ML-r2SCAN+rVV10 gives Mg2Ga2Se4S [P-3m1] (at 300 K) a phonon thermal conductivity of the isotopically pure crystal of 5.1 W m-1 K-1. ML-r2SCAN gives MgAl2Po4 [Pnma, no. 62] (T/K = 300) a phonon thermal conductivity of the isotopically pure crystal of 1.53 W m-1 K-1. ML-r2SCAN gives Ca2Mg2CuMo3O14 [C2/m] (temperature: 300) a r2SCAN-BTE orientationally averaged lattice thermal conductivity at room temperature in the isotopically pure limit of 2.21 W m-1 K-1. ML-r2SCAN gives Gd2MgCrAg2TeO10 [P1] (at 300 K) a phonon thermal conductivity of the isotopically pure crystal of 2.17 W m-1 K-1. ML-r2SCAN+U predicts that TiO2(N2O4) [P-1, no. 2] (T/K = 300) has a phonon thermal conductivity of the isotopically pure crystal of 2.23 W m-1 K-1. ML-r2SCAN+rVV10 predicts that Rb4Al2Ag2P2Se9S2 [C2/c, no. 15] (T/K = 300) has a phonon thermal conductivity of the isotopically pure crystal of 0.302 W m-1 K-1. ML-r2SCAN gives BaMg2V2O8 [R-3, no. 148] (T/K = 300) a phonon thermal conductivity of the isotopically pure crystal of 3.4 W m-1 K-1. ML-r2SCAN+rVV10 gives CsLa2CuTeS3 [Cmcm] (at 300 K) a phonon thermal conductivity of the isotopically pure crystal of 1.83 W m-1 K-1.